Machine-learning estimates (not simulated directly):

We ran ML-r²SCAN on BaMg3V4O14 [Cmc21] and found that its static k value is 10.2.
We ran ML-r²SCAN on SrLiGa6PO13 [P6_3] and found that its static k value is 10.9.
When GeV2O7 [Pnma] is calculated with ML-r2SCAN+rVV10, the static k value is 11.9.
We ran ML-r2SCAN and r2SCAN+rVV10 on CsRbSnSe3 [C2/m] and found that its static k value is 7.6.
We ran ML-r2SCAN+U and HSE06 on ZnNiCo4O8 [C2/c] and found that its static k value is 9.3.
When CaCd5O6 [C2/m] is calculated with ML-r²SCAN, the static k value is 18.3.
When BiMoO3 [Pnma] is calculated with ML-r2SCAN+U and HSE06, the static k value is 59.4.
We ran ML-r2SCAN+U, with HSE06's ε∞ on Mg2P2O7 [Imma] and found that its static k value is 8.2.
When Sr6Ru3O14 [P3] is calculated with ML-PBEsol+U, the static k value is 13.8.
When La3BeAlO7 [P6_3] is calculated with ML-r2SCAN+U, with HSE06's ε∞, the static k value is 19.9.
We ran ML-r2SCAN+U, with HSE06's ε∞ on CaFeVMo3O14 [P1] and found that its static k value is 11.3.
We ran ML-r²SCAN on Zn2Cu4SiGeSe8 [Pc] and found that its static k value is 11.6.